crystal & symmetry & case & method & surface energy γ [J/m²] \\
\hline
YBiGa2O6 & Cmc21 & (100) surface & ML-r²SCAN & 1.0 \\